orthorhombic RuSb2(110)/antifluorite Na2Te(111) heterojunction by ML-r2SCAN+rVV10 with HSE06 band edges → Ec(RuSb2) - Ec(Na2Te) -1.56 eV
orthorhombic GeSe(001)/chalcopyrite CuBS2(101) heterojunction by ML-r2SCAN+rVV10 with HSE06 band edges → Ec(GeSe) - Ec(CuBS2) -1.02 eV